Output of a DFT surrogate for materials that may not exist

tetragonal MgCuAgSiTe₄ (I4̄)
functional: ML-r2SCAN+rVV10
bulk modulus (K): 51 GPa

monoclinic InZnCuSe₃ (Cm)
functional: ML-DFT (r2SCAN)
longitudinal sound velocity: 4.17 km s⁻¹